Surrogate-model predictions

Calculations on cubic V3Sn(111) on orthorhombic PtSi(100) with estimated r2SCAN+rVV10 yield a work of separation of 4.5 J/m².